- SrCu10In(102) (space group Pmmm, orthorhombic): ML-RPBE E_ads(H) from RPBE -0.35 eV
- CoTiAs2(10-14) (space group R-3m, rhombohedral): ML-r2SCAN r²SCAN ΔE_ads(N) 0.37 eV
- Th2NiC2 (space group I4/mmm), (116) surface: ML-RPBE OH adsorption energy (RPBE) -1.75 eV
- OsRh2Ni3(131) (space group Cmmm, orthorhombic): ML-RPBE E_ads(O) from RPBE -0.04 eV
- Sr6CuRu2O12(11-1) (space group C2/m, monoclinic): an ML model of the study of adsorption in HSE06+D4 (starting from r2SCAN's structures) ΔE_ads(OH) at the HSE06-D4 level 0.48 eV
- Ti3Zn2AlN (space group Fd-3m), (100) surface: ML-RPBE OH adsorption energy (RPBE) -2.03 eV
- ErV2Cu4(110) (space group I4/mmm, tetragonal): ML-r2SCAN r2SCAN Ead(NH3) -1.20 eV
- CaAl2HfO6(100) (space group Pm, monoclinic): ML-RPBE E_ads(O) from RPBE 2.27 eV
- HoIn2Bi(100) (space group P4/mmm, tetragonal): ML-RPBE E_ads(S) from RPBE -1.56 eV
- TiBi(110) (space group Fm-3m, cubic): an ML model of the study of adsorption in HSE06 (starting from r2SCAN's structures) ΔE_ads(CO) at the HSE06 level -1.91 eV
- Sr4Se3(01-15) (space group R-3m, rhombohedral): ML-RPBE E_ads(O) from RPBE -2.32 eV
- SrAg2Sn2(100) (space group Pnma, orthorhombic): ML-RPBE E_ads(Cl) from RPBE -1.86 eV
- UCo2C2(201) (space group C2, monoclinic): ML-RPBE E_ads(O) from RPBE -1.67 eV
- La2GeSe (space group Pmmn), (100) surface: ML-RPBE E_ads(H) from RPBE -0.06 eV
- SrAg3Ge (space group P4/nmm), (101) surface: ML-RPBE E_ads(N) from RPBE 0.93 eV
- MgSiAsP(010) (space group Cc, monoclinic): an ML model of the study of adsorption in HSE06+D4 (starting from r2SCAN's structures) ΔE_ads of O (HSE06-D4) -0.09 eV